Estimates for ideal, clean interfaces

When Pm-3m FeCo(110) on F-43m GaSb(100) is calculated with estimated r²SCAN+rVV10 (remark: this method failed a lab check: work of separation), the separation work is 2.27 J/m².
We ran estimated r²SCAN+rVV10 on orthorhombic Nb2C(201) deposited on rhombohedral MoB2(01-12) and found that its separation work is 5.57 J/m².
When tetragonal NbP(001) deposited on tetragonal TiAlN2(001) [rock salt (100)] is calculated with estimated r²SCAN+rVV10, the separation work is 3.04 J/m².
When cubic LaRh2(110) deposited on rhombohedral KErTe2(10-14) is calculated with estimated r²SCAN+rVV10 (remark: this method failed a lab check: work of separation), the separation work is 1.41 J/m².